Estimates, from a fitted model

# ML-estimated high-frequency relative permittivity; ML-estimated formation enthalpy [eV/atom]; ML-estimated band gap [electronvolts]
NaGaSe2: 5.4, -1.0, 2.93
Ga₀.₂In₀.₈Sb: 15.1, -0.15, 0.24
NdDy₃Ta₄O₁₆: 4.44, -3.5, 4.79
KCl₀.₉₉Br₀.₀₁ (Fm3̄m): 2.18, -2.3, 8.33
SnH₆C₂Se: 3.45, -0.06, 3.32